Values estimated by a neural network for real and hypothetical materials.

| Crystal | Method | Remark | Unrelaxed work of separation [J/m²] |
|---|---|---|---|
| crystalline Re3TcC4 on an a-HfO2 substrate, with 7 interfacial O atoms per nm² | ML-r2SCAN | a learned potential made the glass | 2.55 |
| Ta3Au on an a-HfSiO4 substrate | ML-r2SCAN | a learned potential made the glass | 1.37 |
| largely disordered Ca3Ag on amorphous Al2O3 | ML-r2SCAN | a learned potential made the glass | 3.13 |
| largely disordered CuBe on an a-HfO2 substrate | ML-r2SCAN | a learned potential made the glass | 2.82 |
| Sn3Ta on an a-Al2O3 substrate | ML-r2SCAN | a learned potential made the glass | 0.42 |
| crystalline Zr3BaC4 on an a-ZrO2 substrate | ML-r2SCAN | a learned potential made the glass | 3.07 |
| largely disordered Au3Ca on an a-HfSiO4 substrate | ML-r2SCAN | a learned potential made the glass | 1.60 |
| crystalline Hf3YC4 on an a-Al2O3 substrate | ML-r2SCAN | a learned potential made the glass | 3.58 |
| Ir3Y on an a-HfO2 substrate | ML-r2SCAN | a learned potential made the glass | 3.04 |
| crystalline CdW on amorphous HfO2 with 7 O/nm² between them | ML-r2SCAN | a learned potential made the glass | 2.57 |
| BeAl on an a-Al2O3 substrate, with 2 interfacial O atoms per nm² | ML-r2SCAN | a learned potential made the glass | 2.35 |
| largely disordered Sc3V on amorphous HfSiO4 | ML-r2SCAN | a learned potential made the glass | 3.88 |
| crystalline V3ScC4 on amorphous Al2O3 | ML-r2SCAN | a learned potential made the glass | 1.44 |
| Nb3Sc on an a-ZrO2 substrate | ML-r2SCAN | a learned potential made the glass | 4.14 |
| PbTi on amorphous ZrO2 with 7 O/nm² between them | ML-r2SCAN | a learned potential made the glass | 3.47 |
| CdLa on an a-ZrO2 substrate | ML-r2SCAN | a learned potential made the glass | 3.14 |